Predictions of a model fitted to DFT for real and hypothetical materials (not simulated directly):

Compound	Method	Remark	Energy of formation ΔEf [eV per atom]
amorphous 91.1ZrO<sub>2</sub>–4.7Ta<sub>2</sub>O<sub>5</sub>–4.2SiO<sub>2</sub> (mol%)	ML-r2SCAN+rVV10	a learned potential made the glass	-3.58
melt-quenched amorphous (Al₂O₃)₀.₉₅(Y₂O₃)₀.₀₅	ML-r2SCAN+rVV10	a learned potential made the glass	-3.26
melt-quenched amorphous (La₂O₃)₀.₆₅(Ta₂O₅)₀.₃₅	ML-r2SCAN+rVV10	a learned potential made the glass	-3.56
melt-quenched amorphous Y₂₇Te₂₅S₄₈ (at.%)	ML-r2SCAN+rVV10	a learned potential made the glass	-1.17
melt-quenched amorphous (SrO)₀.₄₇₆(ZrO₂)₀.₄₄₃(P₂O₅)₀.₀₄₉(Al₂O₃)₀.₀₃₂	ML-r2SCAN+rVV10	a learned potential made the glass	-3.41
amorphous Hf43Y32Lu15Si10 oxide	ML-r2SCAN+rVV10	a learned potential made the glass	-3.72
amorphous H67Mg33	ML-r2SCAN	a learned potential made the glass	-0.55
melt-quenched amorphous In₄Ge₅₄Se₄₂ (at.%)	ML-r2SCAN+rVV10	a learned potential made the glass	-0.09
melt-quenched amorphous (TiO₂)₀.₈₂₄(Nb₂O₅)₀.₁₄₁(Bi₂O₃)₀.₀₃₅	ML-r2SCAN+rVV10	a learned potential made the glass	-3.09
amorphous Sn57Zn20Si11Zr12 oxide	ML-r2SCAN+rVV10	a learned potential made the glass	-2.09
amorphous Mg86Sn14 oxide	ML-r2SCAN+rVV10	a learned potential made the glass	-2.62
melt-quenched amorphous (ZrO₂)₀.₄₈₁(La₂O₃)₀.₁₈₄(HfO₂)₀.₂₅₃(Al₂O₃)₀.₀₈₂	ML-r2SCAN+rVV10	a learned potential made the glass	-3.68
melt-quenched amorphous (Al₂O₃)₀.₅₆(Y₂O₃)₀.₂₇₅(SiO₂)₀.₁₆₅	ML-r2SCAN+rVV10	a learned potential made the glass	-3.40
amorphous Y73P18Al9	ML-r2SCAN	a learned potential made the glass	-0.55
a-Fe₇₇Ta₁₆W₇ (at.%)	ML-r2SCAN	a learned potential made the glass	0.18
amorphous In49Sn33Ga10Al8 oxide	ML-r2SCAN+rVV10	a learned potential made the glass	-1.90
amorphous La85Y15 oxynitride with 29% N	ML-r2SCAN+rVV10	a learned potential made the glass	-2.93
melt-quenched amorphous Ga₄₆Fe₂₆Se₂₈ (at.%)	ML-r2SCAN+rVV10	a learned potential made the glass	-0.15
amorphous Si59Ti41 oxide	ML-r2SCAN+rVV10	a learned potential made the glass	-3.07
melt-quenched amorphous Mg₃₂N₂₁H₄₇ (at.%, mass density 1.951 g cm⁻³)	ML-r2SCAN+rVV10	a learned potential made the glass	-0.69
melt-quenched amorphous Si₆₉B₃₁ (at.%, mass density 2.424 g cm⁻³)	ML-r2SCAN+rVV10	a learned potential made the glass	0.31
melt-quenched amorphous (TiO₂)₀.₅₄(ZnO)₀.₄₆	ML-r2SCAN+rVV10	a learned potential made the glass	-2.69
melt-quenched amorphous (Y₂O₃)₀.₇₆(B₂O₃)₀.₁₈(Al₂O₃)₀.₀₆	ML-r2SCAN+rVV10	a learned potential made the glass	-3.62
a-Co₅₄Fe₂₆Ta₂₀ (at.%)	ML-r2SCAN	a learned potential made the glass	0.06
amorphous Fe89Zr11 oxynitride with 74% N	ML-r2SCAN+rVV10	a learned potential made the glass	-0.65
a-Ga₇₆Nb₂₄ (at.%, mass density 1.731 g cm⁻³)	ML-r2SCAN+rVV10	a learned potential made the glass	0.01
melt-quenched amorphous (HfO₂)₀.₈₇(Ta₂O₅)₀.₁₃	ML-r2SCAN+rVV10	a learned potential made the glass	-3.56
a-Fe₇₀Hf₅P₂₅ (at.%)	ML-r2SCAN	a learned potential made the glass	-0.21
melt-quenched amorphous Hf₆₈N₃₂ (at.%, mass density 2.373 g cm⁻³)	ML-r2SCAN+rVV10	a learned potential made the glass	-1.05
amorphous Hf59Ti35Ta6 oxide	ML-r2SCAN+rVV10	a learned potential made the glass	-3.55
melt-quenched amorphous (SnO₂)₀.₆₅(HfO₂)₀.₂₄(WO₃)₀.₁₁	ML-r2SCAN+rVV10	a learned potential made the glass	-2.25
amorphous Ga59Zn25Zr16 oxide	ML-r2SCAN+rVV10	a learned potential made the glass	-2.22